Rough figures, taken from calculations and perturbed at random

approximate HSE06 predicts that S in place of one C atom paired with a missing Si atom in 4H-SiC (remark: S_C–v_Si can rearrange into a lower defect; v_Si(-4) may not be converged; v_Si can rearrange into a lower defect) has an equilibrium binding energy at the conduction band's bottom of 4.84 eV.